Estimated by a model fitted to DFT

Formula & Space group & System & Theory & Remark & Result \\
\hline
ZrO2 & - & interstitial Na atom [+1], monoclinic & surrogate r2SCAN & - & migration barrier 2.34 eV \\
monoclinic HfO2 & - & Ba replacing a Hf atom paired with a Hf atom at an interstitial site & estimated HSE06 & - & binding energy (attraction positive) for Ba_Hf(0) + Hf_i(+4) → Ba_Hf–Hf_i(+4) 0.58 eV \\
Al2O3 & C2/m & interstitial Cr diffusion, θ-phase, charge +1 & ML-r2SCAN & - & migration enthalpy 0.4 eV \\
wurtzite GaN & P63mc & vacancy of N next to interstitial Co & ML-estimated HSE06 & shallow levels aren't counted & E(+1/0) − E_VBM 2.63 eV \\
c-BAs & - & vacant As site in the first coordination shell of the Zr_B substitutional defect & ML-estimated HSE06 & - & pair binding energy (Zr_B(+1) + v_As(-1) + e⁻ → Zr_B–v_As(-1)) 2.64 eV \\
4H-SiC & - & Zr_C-V_C pair [+4] & ML-estimated HSE06 & - & rate-limiting migration barrier 4.82 eV \\
Ge & - & Hf_int carrying total charge +1, diamond-cubic & ML-estimated HSE06 & - & hopping barrier for long-range diffusion 1.91 eV \\
rutile SnO2 & P42/mnm & 1NN complex of Be at an interstitial site with the Ca_Sn substitutional defect & ML-estimated HSE06 & shallow levels aren't counted & thermodynamic +1/0 level above the valence band 0.46 eV \\
wurtzite BeO & - & complex of boron at a beryllium site and magnesium replacing a beryllium atom & surrogate HSE06 & - & binding energy (positive if they attract) (B_Be(-3) + Mg_Be(0) → B_Be–Mg_Be(-3)) 0.98 eV \\
Si-I & - & Ge-on-Si substitution adjacent to the O_Si substitutional defect & surrogate HSE06 & - & binding energy when E_F lies at the conduction band's bottom 0.41 eV \\
zinc-blende GaAs & - & O_i defect directly beside the Fe interstitial & ML-HSE06 & shallow levels aren't counted & transition level below conduction band (+1/0) 0.6 eV \\
cuprite Cu2O & - & nearest-neighbor pair of Zn in place of one Cu atom and substitutional Ca on the Cu sublattice & ML-HSE06 & - & binding energy (positive if they attract) (Ca_Cu(+1) + Zn_Cu(+1) → Ca_Cu–Zn_Cu(+2)) -0.17 eV \\